Machine-learning estimates, not calculations

quartz (SiO2) (P3221), Mg_Si-V_Si by surrogate hybrid DFT (HSE06) (remark: shallow levels aren't counted) => transition level (5−/4−) above E_v 6.52 eV
Si, Pd_Si-Na_i by ML-estimated hybrid DFT (HSE06) => pairing energy (energy cost of separating the pair) for (Pd_Si–Na_i)^+ from Pd_Si^0 + Na_i^+ 0.24 eV
4H-SiC, P_C-Te_C by surrogate hybrid DFT (HSE06) => pairing energy (energy cost of separating the pair) for p-type limit, E_F = E_v -0.91 eV
β-Ga2O3 (C2/m), Mo on Ga's site next to interstitial Mn by surrogate hybrid DFT (HSE06) => pairing energy (energy cost of separating the pair) for neutral defects 0.5 eV
monoclinic HfO2 (P21/c), N_O-Na_i by ML-estimated hybrid DFT (HSE06) => pairing energy (energy cost of separating the pair) for (N_O–Na_i)^3+ from N_O^2+ + Na_i^+ -0.39 eV
c-In2O3, B_In-Si_In by ML-estimated hybrid DFT (HSE06) => pairing energy (energy cost of separating the pair) for (B_In–Si_In)^+ from B_In^0 + Si_In^+ 0.52 eV
cubic Y2O3, B_Y-Fe_Y by ML-hybrid DFT (HSE06) => pairing energy (energy cost of separating the pair) for (B_Y–Fe_Y)^- from B_Y^0 + Fe_Y^- 0.5 eV
zinc-blende ZnS (F-43m), Mn_Zn-Cr_i by ML-hybrid DFT (HSE06) => pairing energy (energy cost of separating the pair) for (Mn_Zn–Cr_i)^2+ from Mn_Zn^0 + Cr_i^2+ 0.46 eV
GaAs, Be_i-Cu_i by ML-hybrid DFT (HSE06) => pairing energy (energy cost of separating the pair) for neutral defects 0.79 eV
rhombohedral LaAlO3 (R-3c), Lu_Al-O_Al by surrogate hybrid DFT (HSE06) => pairing energy (energy cost of separating the pair) for (Lu_Al–O_Al)^0 from Lu_Al^0 + O_Al^0 0.43 eV
Ge, Ge-vacancy-assisted migration of Ge-site Ti, q = +1 by ML-hybrid DFT (HSE06) => migration barrier 1.5 eV
tetragonal SrTiO3, Be_Sr-Be_Sr by surrogate hybrid DFT (HSE06) (remark: shallow levels aren't counted) => donor level (0/+) above E_v 0.52 eV
ZnO, Zr_Zn-K_i by ML-hybrid DFT (HSE06) (remark: shallow levels aren't counted) => triple donor level (2+/3+) above E_v 2.48 eV
HfZrO4 (Pc), B_Hf-Cu_Zr, an ordered alloy by ML-predicted hybrid DFT (HSE06) => pairing energy (energy cost of separating the pair) for (B_Hf–Cu_Zr)^- from B_Hf^0 + Cu_Zr^- 1.14 eV
2H-MoS2 (P63/mmc), Ge on Mo's site next to Ti on Mo's site by surrogate hybrid DFT (HSE06) => pairing energy (energy cost of separating the pair) for (Ge_Mo–Ti_Mo)^3- from Ge_Mo^- + Ti_Mo^2- -0.69 eV
baddeleyite (ZrO2), Ge_Zr-Mn_i by ML-predicted hybrid DFT (HSE06) => pairing energy (energy cost of separating the pair) for neutral defects 0.94 eV